Estimates for ideal, clean interfaces

estimated r2SCAN+rVV10 gives hexagonal Ta2AlC (0001) covered by orthorhombic SrRuO3 (010) a separation work of 4.87 J m-2.